Machine-learning estimates, not calculations

formula, space group, system, theory, result
anatase TiO2, -, +3 state of P(i), surrogate r2SCAN, activation energy for migration 1.67 eV
SiC, F-43m, "interstitial Cu atoms carrying total charge +2, 3C", ML-predicted r2SCAN, long-range migration barrier 1.87 eV
ZrO2, P42/nmc, "Na migration by the interstitial mechanism, tetragonal, charge +1", ML-estimated r2SCAN, kinetic barrier to long-range diffusion 2.11 eV
GeO2, -, "W in interstitial configuration [+6], α-quartz", surrogate r2SCAN, diffusion barrier 1.71 eV
rhombohedral LiTaO3, -, Fe_int carrying total charge +3, surrogate r2SCAN, migration barrier 2.13 eV